Estimates, from a fitted model

ML-estimated Poisson's ratio:
Cs2BiF5 0.29
Hf3Ta2C2O3 0.28
CdAg5 0.37
H3ZnB2 0.26
Pr2.86Ho0.14TaO7 0.26
AlSiMo6N4 (P63/mmc) 0.31
LuBe6Sn6 0.24
Sm2Y2Ga2Se8S 0.28